Learned estimates of DFT results.

[ML-r2SCAN+rVV10 with HSE06 band edges] Os(0001) on HfSiO4(101) (zircon structure): electron barrier = 3.99 eV
[ML-r2SCAN+rVV10 with HSE06 band edges] Au (001)/LaScO3 (100) (orthorhombic perovskite type): electron barrier = 3.06 eV
[ML-r2SCAN+rVV10 with HSE06 band edges] Ir (001)/Si3N4 (10−10) (α-silicon nitride structure): electron barrier = 4.21 eV
[ML-r2SCAN+rVV10 with HSE06 band edges] CuAu (101)/LiF (110) (rock salt type): electron barrier = 6.30 eV
[ML-r2SCAN+rVV10 with HSE06 band edges] V (110)/BaF2 (111) (fluorite type): electron barrier = 2.14 eV
[ML-r2SCAN+rVV10 with HSE06 band edges] Ta(110) on Y2Si2O7(111) (thortveitite structure): electron barrier = 1.94 eV
[ML-r2SCAN+rVV10 with HSE06 band edges] RuAl(110) on Nb2O5(100) (B-type pentoxide structure): electron barrier = 0.56 eV
[ML-r2SCAN+rVV10 with HSE06 band edges] Rh (001)/MgCO3 (10−14) (calcite type): electron barrier = 2.97 eV
[ML-r2SCAN+rVV10 with HSE06 band edges] Bi(0001) on Sr-ended SrZrO3(010) (orthorhombic perovskite structure): electron barrier = 3.04 eV
[ML-r2SCAN+rVV10 with HSE06 band edges] TiN (001)/YF3 (111) (β-YF3 type): electron barrier = 2.74 eV
[ML-r2SCAN+rVV10 with HSE06 band edges] Nb(110) on GeO2(0001) (quartz structure): electron barrier = 0.78 eV
[ML-r2SCAN+rVV10 with HSE06 band edges] Ir (111)/CaSnO3 (001) (orthorhombic perovskite type): electron barrier = 1.19 eV
[ML-r2SCAN+rVV10 with HSE06 band edges] RuAl(110) on CaF2(111) (fluorite structure): electron barrier = 3.60 eV
[ML-r2SCAN+rVV10 with HSE06 band edges] Ta (110)/LaAlO3 (10−10) (rhombohedral perovskite type): electron barrier = 1.38 eV
[ML-r2SCAN+rVV10 with HSE06 band edges] Cd(0001) on Al2O3(01−12) (corundum structure): electron barrier = 3.72 eV
[ML-r2SCAN+rVV10 with HSE06 band edges] Ni(111) on ZnWO4(010) (wolframite structure): electron barrier = 0.63 eV
[ML-r2SCAN+rVV10 with HSE06 band edges] Cu3Au(111) on In2O3(110) (bixbyite structure): electron barrier = 0.09 eV
[ML-r2SCAN+rVV10 with HSE06 band edges] Cu3Au (111)/Si3N4 (10−10) (β-silicon nitride structure): electron barrier = 3.79 eV
[ML-r2SCAN+rVV10 with HSE06 band edges] Zr (0001)/CeO2 (110) (fluorite type): electron barrier = 0.58 eV
[ML-r2SCAN+rVV10 with HSE06 band edges] Ta (110)/Si2N2O (010) (sinoite type): electron barrier = 3.69 eV
[ML-r2SCAN+rVV10 with HSE06 band edges] Bi (0001)/MgAl2O4 (001) (spinel type): electron barrier = 3.47 eV
[ML-r2SCAN+rVV10 with HSE06 band edges] Cu3Au (111)/BeO (10−10) (wurtzite type): electron barrier = 5.48 eV
[ML-r2SCAN+rVV10 with HSE06 band edges] CuZn (110)/TeO2 (100) (paratellurite type): electron barrier = 1.75 eV
[ML-r2SCAN+rVV10 with HSE06 band edges] Fe(110) on YF3(111) (β-YF3 structure): electron barrier = 3.83 eV
[ML-r2SCAN+rVV10 with HSE06 band edges] Cr (110)/SiC (110) (zinc blende structure): electron barrier = 0.51 eV
[ML-r2SCAN+rVV10 with HSE06 band edges] Sb(0001) on KBr(001) (rock salt structure): electron barrier = 3.12 eV
[ML-r2SCAN+rVV10 with HSE06 band edges] Cu (001)/B2O3 (01−11) (trigonal boria type): electron barrier = 2.99 eV
[ML-r2SCAN+rVV10 with HSE06 band edges] Al(001) on MgF2(101) (rutile structure): electron barrier = 2.68 eV
[ML-r2SCAN+rVV10 with HSE06 band edges] V (110)/MgTiO3 (0001) (ilmenite type): electron barrier = 0.44 eV
[ML-r2SCAN+rVV10 with HSE06 band edges] Pb (111)/BaF2 (110) (fluorite type): electron barrier = 3.76 eV
[ML-r2SCAN+rVV10 with HSE06 band edges] Ba (110)/Si3N4 (10−10) (β-silicon nitride structure): electron barrier = 3.09 eV
[ML-r2SCAN+rVV10 with HSE06 band edges] Al(111) on LiGaO2(010) (β-NaFeO2 structure): electron barrier = 0.85 eV